Machine-learning estimates, not calculations

- Mg$_3$NF$_3$(100) [Pm$\bar{3}$m] with a Ba$_3$MgNb$_2$O$_9$(01$\bar{1}$1) [P$\bar{3}$m1] overlayer: surrogate r2SCAN+rVV10 work of separation W$_{sep}$ 2.9 J/m^2
- Ta(111) [Im$\bar{3}$m] with a CoSi(111) [P2$_1$3] overlayer: surrogate r2SCAN+rVV10 work of separation W$_{sep}$ 4.65 J/m^2
- ZnSe(110) [F$\bar{4}$3m] with a CoAl(100) [Pm$\bar{3}$m] overlayer: surrogate r2SCAN+rVV10 (remark: this method failed a lab check: work of separation) work of separation W$_{sep}$ 2.62 J/m^2
- NiB(110) [Cmcm] with a TaN(11$\bar{2}$0) [P$\bar{6}$m2] overlayer: surrogate r2SCAN+rVV10 work of separation W$_{sep}$ 3.74 J/m^2
- ScSe(100) [Fm$\bar{3}$m] with a NdGa$_2$(10$\bar{1}$2) [P6/mmm] overlayer: surrogate r2SCAN+rVV10 work of separation W$_{sep}$ 1.33 J/m^2
- WSi$_2$(001) [I4/mmm] with a PtSb(10$\bar{1}$1) [P6$_3$/mmc] overlayer: surrogate r2SCAN+rVV10 work of separation W$_{sep}$ 2.86 J/m^2
- ScAl$_3$(100) [Pm$\bar{3}$m] with a TmMg(110) [Pm$\bar{3}$m] overlayer: surrogate r2SCAN+rVV10 work of separation W$_{sep}$ 2.4 J/m^2
- TaN(100) [Fm$\bar{3}$m] with a Pd$_3$S(110) [Cmcm] overlayer: surrogate r2SCAN+rVV10 work of separation W$_{sep}$ 2.49 J/m^2
- P4/nmm AcOBr(001) on Fm-3m K2PtCl6(100): surrogate r2SCAN+rVV10 work of separation W$_{sep}$ 0.22 J/m^2
- Al(111)/VN(110) interface: surrogate r2SCAN+rVV10 (remark: this method has passed no lab check, and failed one on pairs that react) work of separation W$_{sep}$ 2.69 J/m^2
- C(0001) [P6$_3$/mmc] with a HfGe$_2$(010) [Cmcm] overlayer: surrogate r2SCAN+rVV10 work of separation W$_{sep}$ 0.62 J/m^2
- SrGa$_4$(112) [I4/mmm] with a Nb$_5$N$_6$(0001) [P6$_3$/mcm] overlayer: surrogate r2SCAN+rVV10 work of separation W$_{sep}$ 1.91 J/m^2